These calculated values have been blurred a little, so none is exact.

The approximate DFT-r2SCAN value of the solute–vacancy pair binding energy (negative = repulsive) for diffusion of the In_Rh-V_Rh complex in Rh (Fm-3m, fcc) is about 0.2 eV.
Question: For diffusion of the Ni_Pt-V_Pt complex in Pt (Fm-3m, fcc), what is the solute–vacancy pair binding energy (negative = repulsive) in approximate DFT-r2SCAN? Answer: about 0.0 eV.
Applied to diffusion of the Zr_Ru-V_Ru complex in Ru (P6_3/mmc, hcp), approximate DFT-r2SCAN gives the solute–vacancy pair binding energy (negative = repulsive) as about 0.47 eV.
Going by approximate DFT-r2SCAN, the solute–vacancy pair binding energy (negative = repulsive) for diffusion of the Ag_Mo-V_Mo complex in Mo (Im-3m, bcc) should be about 0.48 eV.
With the approximate DFT-r2SCAN functional, the solute–vacancy pair binding energy (negative = repulsive) for diffusion of the Pd_Ti-V_Ti complex in Ti (P6_3/mmc, hcp) works out to about 0.1 eV.
Next is diffusion of the Cr_Ru-V_Ru complex in Ru (P6_3/mmc, hcp), where approximate DFT-r2SCAN puts the solute–vacancy pair binding energy (negative = repulsive) at about 0.0 eV.
Question: For diffusion of the Zn_Pt-V_Pt complex in Pt (Fm-3m, fcc), what is the solute–vacancy pair binding energy (negative = repulsive) in approximate DFT-r2SCAN? Answer: about 0.0 eV.
Modelling diffusion of the Mo_Au-V_Au complex in Au (Fm-3m, fcc) with approximate DFT-r2SCAN, one finds that the solute–vacancy pair binding energy (negative = repulsive) is 0.0 eV.
